Rough figures, taken from calculations and perturbed at random.

Entry for the Si0.5Ge0.5/Ge(001) heterojunction with an interfacial Ge or Si atom replaced by Al (impurity sheet density 1.55×10¹⁴ cm⁻²) (remark: the alloy is an ordered stand-in): approximate DFT-HSE06 segregation energy E_seg from the Si0.5Ge0.5 interior = about -0.24 eV.
Here the conduction band discontinuity ΔE_c (positive if higher in the film) for the SrMg2Bi2 (0001)/Bi2Se3O10 (100) heterojunction is given by approximate r²SCAN+rVV10 with HSE06 band edges as -0.49 eV.
Going by approximate r²SCAN (VASP, on a learned potential's structure, mesh ang: 48), the grain boundary segregation energy per defect for the Σ17(223) Cu GB with S_Cu at the loose site should be -0.27 eV.
The approximate DFT-HSE06 functional places the metastable charge-state transition level (+1/0) under the CBM for an oxygen–oxygen defect pair (O_As–O_As) in B3 AlAs (remark: the host may rearrange around O_As–O_As(0)) at 1.50 eV.
